Neural-network predictions for possibly hypothetical materials (not simulated directly)

| Crystal | Functional | Remark | Formation energy [eV/atom] |
|---|---|---|---|
| amorphous B83Ti9Al8 oxide | ML-r²SCAN+rVV10 | a learned potential made the glass | -2.66 |
| amorphous Co27La27Te25Al21 oxide | ML-r²SCAN+rVV10 | a learned potential made the glass | -2.48 |